## GeRu2O6 [P2/c]
ML-r²SCAN results
r2SCAN electronic dielectric constant: 11

## BaAs2O6 [C2/m]
ML-r²SCAN results
estimated VBM–CBM gap: 4.1 eV